Learned estimates of DFT results:

[ML-r²SCAN] hexagonal La₃FeInS₇ (No. 173) (remark: without LO-TO splitting): maximum zone-center phonon frequency (no LO-TO splitting) = 356 1/cm
[ML-r²SCAN] Ba3ZnSi2O8 (C2/c) (remark: without LO-TO splitting): maximum zone-center phonon frequency (no LO-TO splitting) = 980 1/cm
[ML-r²SCAN+rVV10] monoclinic NaNb₃AtSeBr₉ (No. 14) (remark: without LO-TO splitting): maximum zone-center phonon frequency (no LO-TO splitting) = 310 1/cm
[ML-r²SCAN] monoclinic ScNbO₄ (No. 15) (remark: without LO-TO splitting): maximum zone-center phonon frequency (no LO-TO splitting) = 805 1/cm
[ML-r²SCAN+rVV10] monoclinic Ba₂SnS₅ (No. 14) (remark: without LO-TO splitting): maximum zone-center phonon frequency (no LO-TO splitting) = 451 1/cm
[ML-r²SCAN] orthorhombic SrAlB₃O₇ (No. 67) (remark: without LO-TO splitting): maximum zone-center phonon frequency (no LO-TO splitting) = 1231 1/cm
[ML-r²SCAN] monoclinic RbLaTe₂O₈ (No. 12) (remark: without LO-TO splitting): maximum zone-center phonon frequency (no LO-TO splitting) = 839 1/cm
[ML-r²SCAN] trigonal Ca₄Zr₉Ga₂₇Ni₈ (No. 156) (remark: without LO-TO splitting): maximum zone-center phonon frequency (no LO-TO splitting) = 289 1/cm
[ML-r²SCAN] trigonal Ca₅V₄O₁₅ (No. 150) (remark: without LO-TO splitting): maximum zone-center phonon frequency (no LO-TO splitting) = 926 1/cm
[ML-r²SCAN] BaSnTeO6 (P-31c) (remark: without LO-TO splitting): maximum zone-center phonon frequency (no LO-TO splitting) = 691 1/cm
[ML-r²SCAN+rVV10] tetragonal Sr₄BeTe₅ (No. 139) (remark: without LO-TO splitting): maximum zone-center phonon frequency (no LO-TO splitting) = 391 1/cm
[ML-r²SCAN+rVV10] tetragonal MgGaAlSe₄ (No. 82) (remark: without LO-TO splitting): maximum zone-center phonon frequency (no LO-TO splitting) = 368 1/cm
[ML-r²SCAN] rhombohedral K₇SbO₆ (No. 146) (remark: without LO-TO splitting): maximum zone-center phonon frequency (no LO-TO splitting) = 558 1/cm
[ML-r²SCAN+rVV10] CaMg4Te5 (P63/mmc) (remark: without LO-TO splitting): maximum zone-center phonon frequency (no LO-TO splitting) = 291 1/cm
[ML-r²SCANh] monoclinic SrZnGa₂S₅ (No. 4) (remark: without LO-TO splitting): maximum zone-center phonon frequency (no LO-TO splitting) = 411 1/cm
[ML-r²SCAN+rVV10] triclinic Be₃ZnCdTe₅ (No. 1) (remark: without LO-TO splitting): maximum zone-center phonon frequency (no LO-TO splitting) = 489 1/cm
[ML-r²SCAN] tetragonal Si₂BP (No. 122) (remark: without LO-TO splitting): maximum zone-center phonon frequency (no LO-TO splitting) = 737 1/cm
[ML-r²SCAN] monoclinic Sc₂CuMg₂P₃ (No. 5) (remark: without LO-TO splitting): maximum zone-center phonon frequency (no LO-TO splitting) = 365 1/cm
[ML-r²SCAN+U] MgZnCr4O8 (F-43m) (remark: without LO-TO splitting): maximum zone-center phonon frequency (no LO-TO splitting) = 682 1/cm
[ML-r²SCAN] monoclinic Na₄La₄Hf₇PdS₂₄ (No. 15) (remark: without LO-TO splitting): maximum zone-center phonon frequency (no LO-TO splitting) = 365 1/cm
[ML-r²SCANh] GdMgGaO4 (Pnma) (remark: without LO-TO splitting): maximum zone-center phonon frequency (no LO-TO splitting) = 739 1/cm
[ML-r²SCAN] rhombohedral La₁₅Zr₄Se₂O₁₂F₆ (No. 166) (remark: without LO-TO splitting): maximum zone-center phonon frequency (no LO-TO splitting) = 460 1/cm
[ML-r²SCAN+U] CaCTeO5 (Pbca) (remark: without LO-TO splitting): maximum zone-center phonon frequency (no LO-TO splitting) = 1521 1/cm
[ML-HSE06+D3] stannite Cu₂ZnGeTe₄ (remark: without LO-TO splitting): maximum zone-center phonon frequency (no LO-TO splitting) = 236 1/cm
[ML-r²SCAN+rVV10] orthorhombic C₂H₆LiN₄O₄P (No. 43) (remark: without LO-TO splitting): maximum zone-center phonon frequency (no LO-TO splitting) = 3615 1/cm
[ML-r²SCAN] Ca2RhO5 (Pnma) (remark: without LO-TO splitting): maximum zone-center phonon frequency (no LO-TO splitting) = 728 1/cm
[ML-r²SCAN+U] trigonal SrNi₂F₆ (No. 162) (remark: without LO-TO splitting): maximum zone-center phonon frequency (no LO-TO splitting) = 459 1/cm
[ML-r²SCANh] Be15CrS16 (R3m) (remark: without LO-TO splitting): maximum zone-center phonon frequency (no LO-TO splitting) = 712 1/cm
[ML-r²SCAN] orthorhombic HgCuP (No. 62) (remark: without LO-TO splitting): maximum zone-center phonon frequency (no LO-TO splitting) = 355 1/cm
[ML-r²SCAN] orthorhombic SrCuCrTe₃ (No. 63) (remark: without LO-TO splitting): maximum zone-center phonon frequency (no LO-TO splitting) = 208 1/cm
[ML-r²SCANh] trigonal BaAsO₂N (No. 144) (remark: without LO-TO splitting): maximum zone-center phonon frequency (no LO-TO splitting) = 1010 1/cm
[ML-r²SCAN] monoclinic BaSrHfThO₆ (No. 11) (remark: without LO-TO splitting): maximum zone-center phonon frequency (no LO-TO splitting) = 754 1/cm